Surrogate-model predictions for materials that may not exist.

When In0.375Ga0.625As/MgSe on In0.6875Ga0.3125P(001) is calculated with ML-HSE06 with spin–orbit coupling (remark: this method failed a lab check), the band offset VBM(In0.375Ga0.625As) − VBM(MgSe) is 1.85 eV.
When rhombohedral Ba2Pb(AsO4)2 [No. 166] is calculated with ML-r2SCAN+U, the electron effective mass is 0.80 m0.
We ran ML-r2SCAN meta-GGA on triclinic NaMgHP2O7 [No. 2] and found that its static εr is 6.8.
When Ba2SrIn2O6 [I4/mmm] is calculated with ML-evGW0, the predicted band gap Eg is 2.86 eV.
We ran ML-r2SCAN meta-GGA on the (114) surface of Nb12SnGa3 [Pmmm] and found that its vacuum work function is 3.95 eV.
When a-Si0.5Ta0.5O1.93N0.21 on top of 4H-SiC is calculated with ML-r2SCAN with hybrid band edges (remark: a learned potential made the glass; this method failed a lab check), the conduction-edge offset (Si0.5Ta0.5O1.93N0.21 minus 4H-SiC) is 0.81 eV.
We ran ML-r2SCAN+U on trigonal KGaThCl6 [No. 163] and found that its mh is 8.3 m0.
When monolayer GaS on HfN(100) is calculated with ML-r2SCAN+rVV10, the work of separation without relaxation is 1.91 J/m2.
We ran ML-HSE06 hybrid DFT on the (100) facet of orthorhombic BaNi2In8O15 [No. 36] (from the bulk band edges) and found that its E_vac − E_VBM is 6.30 eV.
When amorphous Ta0.8Hf0.2O2.4 on monolayer WSe2 is calculated with ML-r2SCAN with hybrid band edges (remark: a learned potential made the glass; this method failed a lab check), the conduction-edge offset (Ta0.8Hf0.2O2.4 minus WSe2) is 0.42 eV.
We ran ML-r2SCAN meta-GGA on Ca2InSbO6 [P-1] and found that its predicted band gap Eg is 3.03 eV.
We ran ML-r2SCAN meta-GGA on the (111) facet of tetragonal BaCu2Sn2 [No. 129] and found that its vacuum work function is 3.51 eV.
When hexagonal Zr3GeN2 [No. 194] is calculated with ML-r2SCAN meta-GGA, the mean linear CTE at 300 K is 8.1 ×10⁻⁶ K⁻¹.
We ran ML-r2SCAN+rVV10 on triclinic Cs2As6Te [No. 1] and found that its bulk modulus K is 11.0 GPa.
When monoclinic K3La(AsO4)2 [No. 11] is calculated with ML-r2SCAN meta-GGA, the shear modulus G is 24.4 GPa.
When orthorhombic K2Li4SbAs [No. 25] is calculated with ML-HSE06 hybrid DFT, the predicted band gap Eg is 1.32 eV.